Predictions of a model fitted to DFT:

| compound | theory | n-type barrier height [eV] |
|---|---|---|
| bismuth (0001) on top of ceria (111) (fluorite structure) | ML-r2SCAN+rVV10 with HSE06 band edges | 0.90 |
| strontium (111) on top of calcium fluoride (111) (fluorite structure) | ML-r2SCAN+rVV10 with HSE06 band edges | 1.58 |